Machine-learning estimates for possibly hypothetical materials (not simulated directly)

Compound; Theory; Remark; Formation energy [eV/atom]
a-SiZnOx (Si:Zn = 67:33); ML-r2SCAN+rVV10; a learned potential made the glass; -2.60
amorphous La47Nb37Si16 oxide; ML-r2SCAN+rVV10; a learned potential made the glass; -3.35
a-Ga–As–Te (19 at.% Ga, 41 at.% As and 40 at.% Te); ML-r2SCAN+rVV10; a learned potential made the glass; -0.06
amorphous Si40Al34Mo26 oxide; ML-r2SCAN+rVV10; a learned potential made the glass; -2.82
a-Ge–As–Te (31 at.% Ge, 39 at.% As and 30 at.% Te); ML-r2SCAN+rVV10; a learned potential made the glass; 0.09
a-WBAlOx (W:B:Al = 42:39:19); ML-r2SCAN+rVV10; a learned potential made the glass; -2.44
a-Ag–As–Se (3 at.% Ag, 20 at.% As and 77 at.% Se); ML-r2SCAN+rVV10; a learned potential made the glass; 0.04
a-Ge–As–Se (30 at.% Ge, 16 at.% As and 54 at.% Se); ML-r2SCAN+rVV10; a learned potential made the glass; -0.13
Hf–Mg–Fe metallic glass (78 at.% Hf, 13 at.% Mg and 9 at.% Fe); ML-DFT-r2SCAN; a learned potential made the glass; 0.14
a-Ba-Si-Ti-O-N (cation ratio Ba:Si:Ti = 41:40:19, N/(N+O) = 0.2); ML-r2SCAN+rVV10; a learned potential made the glass; -2.85
a-La-Al-Zr-O-N (cation ratio La:Al:Zr = 51:34:15, N/(N+O) = 0.6); ML-r2SCAN+rVV10; a learned potential made the glass; -2.28
a-PbTiSiOx (Pb:Ti:Si = 34:33:33); ML-r2SCAN+rVV10; a learned potential made the glass; -2.70
a-Ge–Te–Se (20 at.% Ge, 11 at.% Te and 69 at.% Se); ML-r2SCAN+rVV10; a learned potential made the glass; -0.09
amorphous indium aluminum oxide (Al/(In+Al) = 0.49); ML-r2SCAN+rVV10; a learned potential made the glass; -2.47
a-InSnZrOx (In:Sn:Zr = 52:37:11); ML-r2SCAN+rVV10; a learned potential made the glass; -2.00
a-Al-Y-Si-O-N (cation ratio Al:Y:Si = 67:28:5, N/(N+O) = 0.29); ML-r2SCAN+rVV10; a learned potential made the glass; -2.79
a-B-Si-O-N (cation ratio B:Si = 69:31, N/(N+O) = 0.06); ML-r2SCAN+rVV10; a learned potential made the glass; -2.55
a-Si-Sr-Ca-O-N (cation ratio Si:Sr:Ca = 63:26:11, N/(N+O) = 0.49); ML-r2SCAN+rVV10; a learned potential made the glass; -2.20
a-SiAlOx (Si:Al = 57:43); ML-r2SCAN+rVV10; a learned potential made the glass; -3.03
a-Y-Te-Si-O-N (cation ratio Y:Te:Si = 40:32:28, N/(N+O) = 0.24); ML-r2SCAN+rVV10; a learned potential made the glass; -2.44
Zr–Ta–Cu–Si metallic glass (65 at.% Zr, 19 at.% Ta, 6 at.% Cu and 10 at.% Si); ML-DFT-r2SCAN; a learned potential made the glass; -0.07
a-B–C (3 at.% B and 97 at.% C, ρ = 2.987 g/cm³); ML-r2SCAN+rVV10; a learned potential made the glass; 0.57
a-AlMgBSiOx (Al:Mg:B:Si = 43:41:9:7); ML-r2SCAN+rVV10; a learned potential made the glass; -3.04
amorphous Ta72Zr14W14 oxide; ML-r2SCAN+rVV10; a learned potential made the glass; -2.98
amorphous Hf41Sr33Y15Al11 oxide; ML-r2SCAN+rVV10; a learned potential made the glass; -3.56
a-Si0.729B0.271:H (15 at.% H, ρ = 2.535 g/cm³); ML-r2SCAN+rVV10; a learned potential made the glass; 0.29
amorphous Sb33Ge8Se35Te24; ML-r2SCAN+rVV10; a learned potential made the glass; -0.10
a-Si-Ca-O-N (cation ratio Si:Ca = 82:18, N/(N+O) = 0.53); ML-r2SCAN+rVV10; a learned potential made the glass; -1.99
a-BTaGaOx (B:Ta:Ga = 56:36:8); ML-r2SCAN+rVV10; a learned potential made the glass; -2.67
amorphous tantalum aluminum oxide (Al/(Ta+Al) = 0.21); ML-r2SCAN+rVV10; a learned potential made the glass; -3.05
a-Si-Ba-O-N (cation ratio Si:Ba = 72:28, N/(N+O) = 0.08); ML-r2SCAN+rVV10; a learned potential made the glass; -2.94
a-AlLaTiOx (Al:La:Ti = 54:25:21); ML-r2SCAN+rVV10; a learned potential made the glass; -3.42